Formula	Space group	Theory	Formation energy [eV atom⁻¹]
monoclinic AlMo$_8$V$_2$	C2/m	ML-r²SCAN	-0.08